Estimates, from a fitted model

# ML-estimated thermal conductivity [W/(m K)]
BaNb2GeSe4 | 1.44
Zn0.92Mg0.08Se | 5.9
Co2O3F | 8.3
NaBiS0.2Se1.8 | 0.58
Si2.8Ge0.2N4 | 33.1
HfCrTe3 | 1.14
CuSe0.1S0.9 | 4.84
Ba6GaSb2N3 | 1.04
SrH4SeO6 | 1.07
BaZnS2 | 1.41
TiS3O8 | 2.12
Tl0.68Ag0.3InSe1.2Te0.8 | 0.334
Y2Te3 | 1.69
NaTlTe | 0.52
YS2F11 | 1.25
SBa3 | 7.1
Cu3SnP7 | 3.26
CeAgP2 | 3.58
VPTe | 4.40
AgSbO2 | 1.34
Zr1.12Te0.864Ir0.98S0.036 | 2.67
Ta6Nb3Sn | 8.8
GaGe6.99Si0.01 | 12.7
TeP | 2.81